Machine-learning estimates, not calculations

Within ML-estimated HSE06, Sc on Hf's site next to interstitial Fe in HfO2 in Pca21 is found to have a binding energy (attraction positive) for Sc_Hf(-1) + Fe_i(0) → Sc_Hf–Fe_i(-1) of 0.19 eV.